Estimated by a model fitted to DFT

{"formula": "HfO2", "sg": "#29", "case": "lutetium replacing hafnium neighboring the oxygen self-interstitial", "xc": "ML-DFT-HSE06", "binding energy (positive if they attract) (Lu_Hf(0) + O_i(+2) → Lu_Hf–O_i(+2)) [eV]": 0.67}